Machine-learning estimates, not calculations

{"formula": "ZrRu(100) on top of TaGe2(0001)", "xc": "ML-predicted r²SCAN+rVV10", "work of separation [J/m^2]": 4.2}
{"formula": "CuPd(110) on VSi-ended V3Si(001) (A15 structure)", "xc": "ML-predicted r²SCAN+rVV10", "remark": "this method has passed no lab check, and failed one on pairs that react", "work of separation [J/m^2]": 4.3}
{"formula": "Cu(111) deposited on MgAl2O4(001)", "xc": "ML-predicted r²SCAN+rVV10", "remark": "this method failed a lab check: a work of adhesion's change between two substrates", "work of separation [J/m^2]": 0.8}
{"formula": "SrMg(110) on top of TaN(11-20) [P-6m2]", "xc": "ML-predicted r²SCAN+rVV10", "work of separation [J/m^2]": 2.3}
{"formula": "TiRe(110) on top of Bi(0001)", "xc": "ML-predicted r²SCAN+rVV10", "work of separation [J/m^2]": 2.2}
{"formula": "Pt(111) on NaF(110) (rock salt structure)", "xc": "ML-predicted r²SCAN+rVV10", "remark": "this method failed a lab check: a work of adhesion's change between two substrates", "work of separation [J/m^2]": 0.6}
{"formula": "Fm-3m Co2MnSn(100) on P6/mmm HfB2(10-11)", "xc": "ML-predicted r²SCAN+rVV10", "work of separation [J/m^2]": 4.4}
{"formula": "Fm-3m LaBi(100) on Fm-3m Co2FeSi(111)", "xc": "ML-predicted r²SCAN+rVV10", "work of separation [J/m^2]": 2.3}
{"formula": "Ag3Sn(001) on top of ScAlN2(100) [wurtzite (11-20)]", "xc": "ML-predicted r²SCAN+rVV10", "remark": "this method failed a lab check: work of separation", "work of separation [J/m^2]": 1.2}
{"formula": "K(110) on NaCl(001) (rock salt structure)", "xc": "ML-predicted r²SCAN+rVV10", "remark": "this method failed a lab check: a work of adhesion's change between two substrates", "work of separation [J/m^2]": 0.2}
{"formula": "Fm-3m Cu(111) on P42/mnm CoGa3(100)", "xc": "ML-predicted r²SCAN+rVV10", "work of separation [J/m^2]": 2.6}
{"formula": "cubic GaN(110) on top of SiC2N4(100)", "xc": "ML-predicted r²SCAN+rVV10", "work of separation [J/m^2]": 1.2}
{"formula": "Ta2B(101) on top of Ti2O(10-10)", "xc": "ML-predicted r²SCAN+rVV10", "work of separation [J/m^2]": 4.8}
{"formula": "P63/mmc Mg(10-10) on I4/mmm Sr2ZnN2(110)", "xc": "ML-predicted r²SCAN+rVV10", "remark": "this method failed a lab check: work of separation", "work of separation [J/m^2]": 1.1}
{"formula": "I4/mmm TiGa3(112) on Pm-3m ErMg(100)", "xc": "ML-predicted r²SCAN+rVV10", "work of separation [J/m^2]": 2.7}
{"formula": "Pm-3n V3Ge(110) on Pm-3m ScPt(110)", "xc": "ML-predicted r²SCAN+rVV10", "work of separation [J/m^2]": 3.7}
{"formula": "P-6m2 TaN(10-10) on Cmce LaOS(201)", "xc": "ML-predicted r²SCAN+rVV10", "remark": "this method failed a lab check: work of separation", "work of separation [J/m^2]": 1.2}
{"formula": "Cu3Sn(001) on top of LiF(100)", "xc": "ML-predicted r²SCAN+rVV10", "remark": "this method failed a lab check: work of separation", "work of separation [J/m^2]": 0.3}
{"formula": "PbSe(100) on top of KGa3(112)", "xc": "ML-predicted r²SCAN+rVV10", "work of separation [J/m^2]": 0.7}
{"formula": "Pd4Se(100) on top of TbZn(110)", "xc": "ML-predicted r²SCAN+rVV10", "work of separation [J/m^2]": 3.7}
{"formula": "CaSe(100) on top of hexagonal CdSe(10-10)", "xc": "ML-predicted r²SCAN+rVV10", "work of separation [J/m^2]": 0.4}
{"formula": "TaS2(0001) on top of BaMg2Sb2(10-11)", "xc": "ML-predicted r²SCAN+rVV10", "remark": "this method failed a lab check: work of separation", "work of separation [J/m^2]": 0.8}
{"formula": "LaMg2(111) on top of β-W(111)", "xc": "ML-predicted r²SCAN+rVV10", "work of separation [J/m^2]": 3.5}
{"formula": "Fe(100) on top of CoSn(10-10)", "xc": "ML-predicted r²SCAN+rVV10", "work of separation [J/m^2]": 3}
{"formula": "Ti2GaN(10-10) on top of In(101)", "xc": "ML-predicted r²SCAN+rVV10", "work of separation [J/m^2]": 1.5}
{"formula": "CrB(111) on top of AuSn4(001)", "xc": "ML-predicted r²SCAN+rVV10", "work of separation [J/m^2]": 1.6}
{"formula": "Tm(0001) on top of Pt2Te3(0001)", "xc": "ML-predicted r²SCAN+rVV10", "work of separation [J/m^2]": 2.3}
{"formula": "tetragonal YSi2(001) on top of Cu2ZnGeTe4(001)", "xc": "ML-predicted r²SCAN+rVV10", "remark": "this method failed a lab check: work of separation", "work of separation [J/m^2]": 1.1}
{"formula": "NbGe2(0001) on top of ε-GaSe(0001)", "xc": "ML-predicted r²SCAN+rVV10", "remark": "this method failed a lab check: work of separation", "work of separation [J/m^2]": 0.6}
{"formula": "P42/nmc ZrO2(100) on P3121 AlAsO4(10-12)", "xc": "ML-predicted r²SCAN+rVV10", "work of separation [J/m^2]": 1.6}
{"formula": "WN(0001) on top of LuS(100)", "xc": "ML-predicted r²SCAN+rVV10", "work of separation [J/m^2]": 4.4}
{"formula": "Cd(0001) on top of BiTi8O7(010)", "xc": "ML-predicted r²SCAN+rVV10", "work of separation [J/m^2]": 1}